Surrogate-model predictions

Crystal & Method & Remark & Ideal work of separation [J/m2] \\
\hline
P6/mmm NbAu2(10-10) on Pnnm NiSb2(101) & ML-estimated r²SCAN+rVV10 & - & 2.88 \\
Ag2SiS3(001) [P2_1/c]/BaSnO3(100) [Pm-3m] & ML-estimated r²SCAN+rVV10 & - & 0.68 \\
MoO2(101) [P4_2/mnm]/YSi(010) [Cmcm] & ML-estimated r²SCAN+rVV10 & - & 2.94 \\
NiAl(110) [Pm-3m]/Co(100) [Fm-3m] & ML-estimated r²SCAN+rVV10 & - & 3.73 \\
PdCoO2(01-15) [R-3m]/In(110) [I4/mmm] & ML-estimated r²SCAN+rVV10 & - & 2.55 \\
PtGe(001) [Pnma]/CrB(021) [Cmcm] & ML-estimated r²SCAN+rVV10 & - & 3.57 \\
Fm-3m K2SnCl6(111) on Fm-3m CaF2(111) & ML-estimated r²SCAN+rVV10 & - & 0.35 \\
HfC(100) [Fm-3m]/Pt(100) [Fm-3m] & ML-estimated r²SCAN+rVV10 & - & 4.07 \\
Ir(100) [Fm-3m]/TiO2(100) [P4_2/mnm] & ML-estimated r²SCAN+rVV10 & this method failed a lab check: work of separation & 1.33 \\
PtAl(100) [P2_13]/C(100) [Fd-3m] & ML-estimated r²SCAN+rVV10 & this method failed a lab check: work of separation & 3.27 \\
ZnIn2Te4(100) [I-4]/CsBr(110) [Pm-3m] & ML-estimated r²SCAN+rVV10 & - & 0.19 \\
FePt(001) [P4/mmm]/Cu3VS4(100) [P-43m] & ML-estimated r²SCAN+rVV10 & this method failed a lab check: work of separation & 2.55 \\